Machine-learning estimates, not calculations

ML-predicted r2SCAN+rVV10 predicts that a Ti3Al(0001) [P6_3/mmc]/Ba5Nb4O15(0001) [P-3m1] stack (remark: this method failed a lab check: work of separation) has an ideal work of separation of 1.9 J/m2. ML-predicted r2SCAN+rVV10 predicts that a ZrPtGe(100) [Pnma]/HfSiO4(101) [I4_1/amd] stack (remark: this method failed a lab check: work of separation) has an ideal work of separation of 2.25 J/m2.